# Machine-learning estimates for materials that may not exist (not first-principles results)

According to ML-DFT (r2SCAN), Ta2LuCo3Si3 in Amm2 has an absolute DOS spin polarization at EF of 0 %.
At the ML-DFT (r2SCAN) level, Mg3AcAlO6 in R3m (at 300 K) shows a lattice heat conductivity of 7 W/(m·K).